These calculated values have been blurred a little, so none is exact.

Method: approximate r²SCAN; property: work of separation W_sep without relaxation; structure: crystalline Mo3Pb on a-Al2O3, with 2 O/nm² at the interface (remark: a learned potential made the glass); value: about 1.6 J m-2.
The approximate HSE06 functional places the peak energy of the highest guest-atom jump for diffusion of Zr-site Hf via Zr vacancies in monoclinic ZrO2 (4- charge state) at about 2.50 eV.
The approximate HSE06 data give the peak energy of the highest guest-atom jump for diffusion of Zn-site In via Zn vacancies in zinc-blende ZnSe (1- charge state) as 1.4 eV.
For PtSTe on ZrSSe (remark: unreliable, as it has next to no gap), the CBO (PtSTe − ZrSSe) at the approximate r2SCAN+rVV10 with HSE06 band edges level of theory is about 1.13 eV.
For the peak energy of the highest guest-atom jump of diffusion of W-site Si via W vacancies in bcc W, approximate r²SCAN yields 0.7 eV.
